{"formula": "SrTa₄RuN₂O₇", "sg": "P6₃/mmc, hexagonal", "xc": "ML-r2SCAN", "remark": "without LO-TO splitting", "highest optical phonon frequency at Γ [cm⁻¹]": 811}
{"formula": "ThU₄O₁₀", "sg": "C2, monoclinic", "xc": "ML-r2SCAN", "remark": "without LO-TO splitting", "highest optical phonon frequency at Γ [cm⁻¹]": 578}
{"formula": "Li₄GeV₂SiO₁₀", "sg": "P-4m2, tetragonal", "xc": "ML-r2SCAN+U", "remark": "without LO-TO splitting", "highest optical phonon frequency at Γ [cm⁻¹]": 1001}
{"formula": "Al₃ZnCd₂Sb₃Te₃", "sg": "P2₁/m, monoclinic", "xc": "ML-r2SCAN", "remark": "without LO-TO splitting", "highest optical phonon frequency at Γ [cm⁻¹]": 335}
{"formula": "Na3Li3As2S6", "sg": "I222", "xc": "ML-r2SCAN", "remark": "without LO-TO splitting", "highest optical phonon frequency at Γ [cm⁻¹]": 427}
{"formula": "Ta₅S₈", "sg": "P2₁, monoclinic", "xc": "ML-r2SCAN+U", "remark": "without LO-TO splitting", "highest optical phonon frequency at Γ [cm⁻¹]": 430}
{"formula": "Ba6La6CoAg4S", "sg": "Cmc21", "xc": "ML-r2SCAN", "remark": "without LO-TO splitting", "highest optical phonon frequency at Γ [cm⁻¹]": 184}
{"formula": "BaCaPb₂F₈", "sg": "Pca2₁, orthorhombic", "xc": "ML-r2SCAN", "remark": "without LO-TO splitting", "highest optical phonon frequency at Γ [cm⁻¹]": 387}
{"formula": "PbSc₂Te₄", "sg": "I4₁/amd, tetragonal", "xc": "ML-r2SCAN", "remark": "without LO-TO splitting", "highest optical phonon frequency at Γ [cm⁻¹]": 232}
{"formula": "Sr₂Ag₂TeSeF₂", "sg": "P2₁/c, monoclinic", "xc": "ML-r2SCAN", "remark": "without LO-TO splitting", "highest optical phonon frequency at Γ [cm⁻¹]": 278}
{"formula": "BaZn₂As₂", "sg": "Fddd, orthorhombic", "xc": "ML-r2SCAN+rVV10", "remark": "without LO-TO splitting", "highest optical phonon frequency at Γ [cm⁻¹]": 228}
{"formula": "Gd₃InSiS₇", "sg": "P6₃, hexagonal", "xc": "ML-r2SCAN", "remark": "without LO-TO splitting", "highest optical phonon frequency at Γ [cm⁻¹]": 532}
{"formula": "Ag2HgSnS4", "sg": "I-42m", "xc": "ML-r2SCAN", "remark": "without LO-TO splitting", "highest optical phonon frequency at Γ [cm⁻¹]": 338}
{"formula": "Li3BiO3", "sg": "I-4", "xc": "ML-r2SCAN+rVV10", "remark": "without LO-TO splitting", "highest optical phonon frequency at Γ [cm⁻¹]": 663}
{"formula": "Ta₃S₄", "sg": "P6₃/m, hexagonal", "xc": "ML-r2SCAN", "remark": "without LO-TO splitting", "highest optical phonon frequency at Γ [cm⁻¹]": 398}
{"formula": "Na₃ErCl₆", "sg": "C2, monoclinic", "xc": "ML-r2SCAN+rVV10", "remark": "without LO-TO splitting", "highest optical phonon frequency at Γ [cm⁻¹]": 274}
{"formula": "K₃V(O₂)₄", "sg": "I-42m, tetragonal", "xc": "ML-r2SCANh", "remark": "without LO-TO splitting", "highest optical phonon frequency at Γ [cm⁻¹]": 972}
{"formula": "ThSn₂O₄", "sg": "I4/mmm, tetragonal", "xc": "ML-r2SCAN", "remark": "without LO-TO splitting", "highest optical phonon frequency at Γ [cm⁻¹]": 598}
{"formula": "ScPdSbTe₆", "sg": "P312, trigonal", "xc": "ML-r2SCAN", "remark": "without LO-TO splitting", "highest optical phonon frequency at Γ [cm⁻¹]": 225}
{"formula": "Fr₆SiGe₂S₆O₃", "sg": "P-1, triclinic", "xc": "ML-r2SCAN", "remark": "without LO-TO splitting", "highest optical phonon frequency at Γ [cm⁻¹]": 897}
{"formula": "GaRe3O12", "sg": "Ia-3", "xc": "ML-r2SCANh", "remark": "without LO-TO splitting", "highest optical phonon frequency at Γ [cm⁻¹]": 1081}
{"formula": "Ca3SnO", "sg": "P63/mmc", "xc": "ML-r2SCANh", "remark": "without LO-TO splitting", "highest optical phonon frequency at Γ [cm⁻¹]": 463}
{"formula": "K2Zr3Fe6(Fe2)", "sg": "P21/m", "xc": "ML-r2SCAN0", "remark": "without LO-TO splitting", "highest optical phonon frequency at Γ [cm⁻¹]": 324}
{"formula": "AgCdGaTe₃", "sg": "Cm, monoclinic", "xc": "ML-r2SCAN+rVV10", "remark": "without LO-TO splitting", "highest optical phonon frequency at Γ [cm⁻¹]": 211}